Neural-network predictions for materials that may not exist.

orthorhombic La2NO10ScTe [Fmm2] by ML-r²SCAN + SOC => magnitude of the valence-band spin splitting 0.25 meV
orthorhombic AgCu2SiSr [Imm2] by ML-DFT (r2SCAN) => cohesive energy including spin-orbit coupling 3.60 eV/atom